Within ML-HSE06, arsenic replacing sulfur in S2Th in #62 (remark: further charges may be stable) is found to have a (+/0) donor level above the valence band of 0.69 eV.